Machine-learning estimates, not calculations

A complex of C substituting for Si and O on the Si site in α-quartz SiO2 was studied in ML-HSE06 hybrid DFT (remark: shallow levels aren't counted), where its ε(-2/-3) − E_v equals 7.76 eV. Hf on Si's site next to Se on N's site in β-Si3N4 (space group P63/m) was studied in ML-predicted HSE06 hybrid DFT, where its pair binding energy (positive = bound) for Hf(Si) (q = -1) + Se(N) (q = -1) ⇌ (Hf(Si)-Se(N)) (q = -2) equals 0.64 eV. A complex of Cd substituting for Hf and Cr in an interstitial position in monoclinic HfO2 was studied in ML-HSE06 hybrid DFT, where its pair binding energy (positive = bound) for Cd(Hf) (q = -1) + Cr(i) (q = +3) ⇌ (Cd(Hf)-Cr(i)) (q = +2) equals 2.56 eV. Within ML-HSE06 hybrid DFT, a complex of Cu in an interstitial position and H in an interstitial position in CuAu-I ordered InGaAs2 (space group P-4m2, No. 115) (alloy in an ordered configuration) (remark: shallow levels aren't counted) is found to have an ε(+2/0) − E_v of 0.52 eV. Within ML-predicted HSE06 hybrid DFT, a complex of Fe substituting for Ga and Ti substituting for Ga in monoclinic Ga2O3 (remark: shallow levels aren't counted) is found to have an E_c − ε(+2/+1) of 3.83 eV. Within surrogate HSE06 hybrid DFT, Fe on C's site next to Si on C's site in C (space group Fd-3m) is found to have a pair binding energy (positive = bound) for Fermi level in the middle of the gap of -1.04 eV. A complex of Cl in an interstitial position and K in an interstitial position in cubic GaAs was studied in ML-estimated HSE06 hybrid DFT (remark: shallow levels aren't counted), where its ε(+2/0) − E_v equals 0.42 eV. Within surrogate HSE06 hybrid DFT, Sn migration by the interstitial mechanism in WSe2 (space group P63/mmc) (bulk 2H, charge +2) is found to have a migration barrier of 1.53 eV. Diffusion of interstitial Ta in θ-Al2O3 (q=+5) was studied in ML-r2SCAN meta-GGA, where its migration barrier equals 2.49 eV. Within estimated HSE06 hybrid DFT, a complex of Hf substituting for Sn and In substituting for Sn in alpha-SnO (space group P4/nmm, No. 129) is found to have a pair binding energy (positive = bound) for Hf(Sn) (q = 0) + In(Sn) (q = -1) ⇌ (Hf(Sn)-In(Sn)) (q = -1) of 0.04 eV. Na on Ga's site next to Si on Sb's site in zinc-blende GaSb (space group F-43m) was studied in ML-estimated HSE06 hybrid DFT, where its pair binding energy (positive = bound) for neutral defects equals 0.4 eV. Within ML-r2SCAN meta-GGA, Pt migration by the interstitial mechanism in InGaZnO4 (space group P2/m) (ordered crystalline, charge 0) is found to have a migration barrier of 1.17 eV. Within ML-estimated HSE06 hybrid DFT, a complex of C on the Si site and Cl in an interstitial position in 4H-SiC (space group P63mc, No. 186) (remark: shallow levels aren't counted) is found to have an ε(+1/-1) − E_v of 2.7 eV. Within ML-predicted HSE06 hybrid DFT, a complex of a substitutional C impurity and a substitutional Zn impurity in diamond-cubic Ge (space group Fd-3m, No. 227) is found to have a pair binding energy (positive = bound) for Fermi level at the valence band maximum of 0.4 eV. Within estimated HSE06 hybrid DFT, I migration by the vacancy mechanism in AlN (space group P63mc) (wurtzite, on N's site, paired with a vacancy of N, charge +3) is found to have a migration barrier of 4.65 eV. A complex of Sr substituting for Zr and interstitial O in baddeleyite (ZrO2) was studied in ML-estimated HSE06 hybrid DFT, where its pair binding energy (positive = bound) for neutral defects equals 1.5 eV. A complex of a substitutional P impurity and Mn in an interstitial position in diamond cubic Si was studied in ML-predicted HSE06 hybrid DFT, where its pair binding energy (positive = bound) for P(Si) (q = +1) + Mn(i) (q = 0) + e⁻ ⇌ (P(Si)-Mn(i)) (q = 0) equals 0.38 eV. Within ML-estimated r2SCAN meta-GGA, diffusion of interstitial W in bixbyite Y2O3 (q=0) is found to have a migration barrier of 1.93 eV. Within ML-predicted HSE06 hybrid DFT, Al on Sn's site next to Zr on Sn's site in rutile SnO2 (space group P42/mnm) is found to have a pair binding energy (positive = bound) for Fermi level at the valence band maximum of 0.15 eV. W migration by the interstitial mechanism in InP (space group F-43m) (zinc-blende, charge 0) was studied in surrogate r2SCAN meta-GGA, where its migration barrier equals 1.15 eV. Within surrogate HSE06 hybrid DFT, a complex of Br substituting for O and Zn substituting for La in hexagonal La2O3 is found to have a pair binding energy (positive = bound) for Br(O) (q = +3) + Zn(La) (q = +1) ⇌ (Br(O)-Zn(La)) (q = +4) of 1.21 eV. A complex of Mg substituting for Mo and Ta substituting for Mo in 2H-MoS2 was studied in ML-predicted HSE06 hybrid DFT, where its pair binding energy (positive = bound) for neutral defects equals 0.4 eV. Within ML-estimated HSE06 hybrid DFT, Al on Mg's site next to Te on O's site in MgO (space group Fm-3m) is found to have a pair binding energy (positive = bound) for Al(Mg) (q = +1) + Te(O) (q = 0) ⇌ (Al(Mg)-Te(O)) (q = +1) of 0.44 eV. Within ML-predicted HSE06 hybrid DFT, Nb on Ga's site next to S on N's site in wurtzite GaN (space group P63mc) (remark: shallow levels aren't counted) is found to have an E_c − ε(+2/+1) of 1.31 eV. A complex of As substituting for N and Cu substituting for B in c-BN was studied in ML-predicted HSE06 hybrid DFT, where its pair binding energy (positive = bound) for neutral defects equals 2.34 eV. Within ML-HSE06 hybrid DFT, diffusion of interstitial Zr in bixbyite Sc2O3 (q=+2) is found to have a migration barrier of 2.27 eV. Be on Ga's site next to Mn on Ga's site in zinc-blende GaP (space group F-43m) was studied in surrogate HSE06 hybrid DFT, where its pair binding energy (positive = bound) for Fermi level at the conduction band minimum equals -0.32 eV. Within estimated HSE06 hybrid DFT, a complex of Cl substituting for O and C in an interstitial position in bixbyite In2O3 (remark: shallow levels aren't counted) is found to have an ε(+3/+1) − E_v of 2 eV. Within ML-estimated HSE06 hybrid DFT, a complex of P substituting for Ti and Ta substituting for Ti in rutile TiO2 (space group P42/mnm, No. 136) is found to have a pair binding energy (positive = bound) for P(Ti) (q = -1) + Ta(Ti) (q = 0) ⇌ (P(Ti)-Ta(Ti)) (q = -1) of 0.09 eV. Within ML-estimated HSE06 hybrid DFT, Mg on Hf's site next to a vacancy of Si in HfSiO4 (space group I41/amd) is found to have a pair binding energy (positive = bound) for Fermi level at the valence band maximum of 0.82 eV. A complex of C substituting for S and Cd substituting for W in 2H-WS2 (space group P63/mmc, No. 194) was studied in estimated HSE06 hybrid DFT, where its pair binding energy (positive = bound) for C(S) (q = -1) + Cd(W) (q = -1) ⇌ (C(S)-Cd(W)) (q = -2) equals 0.35 eV. Within estimated HSE06 hybrid DFT, a complex of Fe substituting for Zn and Y substituting for Zn in zinc blende ZnS is found to have a pair binding energy (positive = bound) for neutral defects of 0.51 eV.